Machine-learning estimates, not calculations

surrogate r2SCAN+rVV10 predicts that tetragonal V$_3$B$_2$(201) on a cubic Pd$_3$Sn(100) substrate has a work of separation of 4.27 J m⁻². surrogate r2SCAN+rVV10 gives hexagonal TaB$_2$(10$\bar{1}$1) on a rhombohedral LaAlO$_3$(10$\bar{1}$4) substrate (remark: this method failed a lab check: work of separation) a work of separation of 1.63 J m⁻². surrogate r2SCAN+rVV10 gives orthorhombic CaSO$_4$(100) on a monoclinic Ga$_2$Se$_3$(010) substrate a work of separation of 0.32 J m⁻². surrogate r2SCAN+rVV10 predicts that cubic SrF$_2$(110) on a tetragonal ZnSnP$_2$(101) substrate has a work of separation of 0.54 J m⁻².